These calculated values have been blurred a little, so none is exact

Li replacing a Ga atom next to Mn substituting for Ga in wurtzite GaN was studied in approximate HSE06, where its binding energy (positive if they attract) (between neutral defects) equals 1.93 eV. Within approximate HSE06, the Na_Sr-V_Sr complex in tetragonal SrTiO3 (remark: sensitive to the host's soft mode; the perfect host can distort, which the reference lacks) is found to have a binding energy for E_F pinned at mid-gap of -0.42 eV. The Si_Hf-O_i complex in HfO2 (Pca21) was studied in approximate HSE06 (remark: some electrons of Si_Hf–O_i(-4) may be the host's own), where its defect-pair binding energy for Si_Hf(-2) + O_i(-2) → Si_Hf–O_i(-4) equals -0.14 eV. O on P's site next to S on P's site in zinc-blende GaP (F-43m) was studied in approximate HSE06 (remark: the host may rearrange around O_P–S_P(0)), where its energy released by the reaction O_P(-1) + S_P(+1) → O_P–S_P(0) equals 1.03 eV. A complex of a silicon atom occupying a carbon site and a vacant carbon site in 4H-SiC was studied in approximate HSE06 (remark: Si_C–v_C can rearrange into a lower defect), where its binding energy (positive if they attract) (between neutral defects) equals 1.52 eV. The B_Si-Cu_i pair in Si-I was studied in approximate HSE06, where its Fermi-level-dependent binding energy at the conduction band's bottom equals 0.54 eV. A single In vacancy as a nearest neighbour of Sn at a site normally held by In in cubic InP (F-43m) was studied in approximate HSE06 (remark: Sn_In–v_In(0) can rearrange into a lower defect; Sn_In–v_In can rearrange into a lower defect; v_In can rearrange into a lower defect), where its complex binding energy for total charge 0 equals 0.76 eV. A nearest-neighbor pair of a Sc_Mg substitution and nitrogen on the oxygen site in MgO (Fm-3m) was studied in approximate HSE06, where its binding energy of the 0 complex equals 0.58 eV. Within approximate HSE06, Si in place of one B atom paired with the B vacancy in bulk hexagonal BN (remark: Si_B–v_B(+1) has rearranged away from the named sites; v_B can rearrange into a lower defect) is found to have a fixed-charge binding energy for Si_B(+1) + v_B(0) → Si_B–v_B(+1) of 2.45 eV. Within approximate HSE06, the Ca_Al-V_N pair in wurtzite AlN (P63mc) is found to have a pair binding energy for a Fermi level at the valence band's top of 1.79 eV. Within approximate HSE06, the Nb_Zr-O_i complex in monoclinic ZrO2 is found to have a pair binding energy at total charge -2 of 0.1 eV. A single P atom replacing Te adjacent to the Cl_Te substitutional defect in zinc-blende CdTe was studied in approximate HSE06, where its binding energy (Fermi level at the conduction band's bottom) equals 0.57 eV. The Al_Hf substitutional defect next to Ta substituting for Hf in Hf0.5Zr0.5O2 in hafnia's polar orthorhombic form, with Hf and Zr in alternate (001) planes was studied in approximate HSE06, where its fixed-charge binding energy (q = +1) equals 0.35 eV. Within approximate HSE06, C occupying one N site with one O atom in place of a host N atom as its nearest neighbour in orthorhombic Si2N2O (remark: C_N–O_N(0) has rearranged away from the named sites) is found to have a neutral complex dissociation energy of 2.86 eV. Within approximate HSE06, a complex of Mg at a site normally held by Al and an empty Al lattice site at nearest-neighbour separation in rhombohedral LaAlO3 (R-3c) (remark: the host may rearrange around Mg_Al–v_Al(0); the host may rearrange around v_Al(+1)) is found to have a binding energy for Mg_Al(-1) + v_Al(+1) → Mg_Al–v_Al(0) of 1.12 eV. Within approximate HSE06, Cu on the Zn site next to a Li atom at an interstitial site in B4 ZnO is found to have a binding energy (positive if they attract) (Cu_Zn(0) + Li_i(+1) → Cu_Zn–Li_i(+1)) of 0.27 eV.